Estimated by a model fitted to DFT

Calculations on titanium hydride (112)/Mg$_{2}$NF (001) with surrogate r²SCAN+rVV10 (remark: this method failed a lab check: work of separation) yield an ideal work of separation of 1.77 J m⁻².
With surrogate r²SCAN+rVV10, we obtain for hexagonal niobium nitride (10$\bar{1}$2)/dinickel silicide (001) an ideal work of separation of 4.14 J m⁻².
Calculations on Ti$_{4}$O$_{5}$ (001)/Ag$_{2}$BaGeS$_{4}$ (001) with surrogate r²SCAN+rVV10 (remark: this method failed a lab check: work of separation) yield an ideal work of separation of 1.11 J m⁻².
Calculations on platinum (100)/magnesium telluride (10$\bar{1}$0) with surrogate r²SCAN+rVV10 (remark: this method failed a lab check: work of separation) yield an ideal work of separation of 2.14 J m⁻².
Calculations on Fm-3m YSe(100) on P63/mmc Co(10-10) with surrogate r²SCAN+rVV10 yield an ideal work of separation of 2.45 J m⁻².
Calculations on tin (100)/tin selenide (010) [Cmcm] with surrogate r²SCAN+rVV10 (remark: this method failed a lab check: work of separation) yield an ideal work of separation of 0.53 J m⁻².
With surrogate r²SCAN+rVV10, we obtain for TiGa$_{3}$ (001)/xenon (111) (remark: this method failed a lab check: work of separation) an ideal work of separation of 0.28 J m⁻².
With surrogate r²SCAN+rVV10, we obtain for titanium aluminide (101)/aluminum fluoride (0001) (remark: this method failed a lab check: work of separation) an ideal work of separation of 1.25 J m⁻².